Surrogate-model predictions

Formula  Space group  Case  Method  Remark  Result
C  Fd-3m  nearest-neighbour configuration of the F_C substitutional defect and P substituting for C  ML-estimated HSE06  -  binding energy (positive if they attract) (F_C(0) + P_C(+1) → F_C–P_C(+1)) 1.8 eV
zinc-blende InP  -  complex of a Ca atom occupying an In site and P substituting for In  ML-HSE06  -  binding energy (positive if they attract) (Ca_In(-1) + P_In(+2) → Ca_In–P_In(+1)) 0.77 eV
zinc-blende ZnS  -  nearest-neighbour pair of a single Li atom replacing Zn and a single C atom replacing Zn  surrogate HSE06  shallow levels aren't counted  transition level above valence band (+1/-1) 2.02 eV
α-quartz SiO2  -  I_O-Nb_Si complex  ML-predicted HSE06  shallow levels aren't counted  transition level for -1/-2 relative to the VBM 7.77 eV
rhombohedral LaAlO3  -  Li_La-Na_i pair  estimated HSE06  shallow levels aren't counted  energy of the +2/+1 transition below the conduction band bottom 5.18 eV
ZB GaAs  -  nearest-neighbour pair of B at a site normally held by Ga and the Li-on-Ga substitution  ML-estimated HSE06  -  binding energy at E_F = mid-gap 0.05 eV
c-In2O3  -  nearest-neighbor pair of a magnesium atom occupying an indium site and a silver atom occupying an indium site  surrogate HSE06  -  pair binding energy (Ag_In(0) + Mg_In(0) → Ag_In–Mg_In(0)) 0.95 eV
GaP  -  Cu_Ga bound to a nearest-neighbour Ga vacancy carrying total charge -5, zinc-blende  ML-estimated r2SCAN  -  long-range migration barrier 1.96 eV